Compound  Space group  Theory  Predicted volumetric deformation potential of the energy gap [eV]
Ba2Cr2SnSe4O16  I4/mmm  ML-r²SCAN  0.30
LiMgGaSe3  Cm  ML-r²SCAN+rVV10  -3.42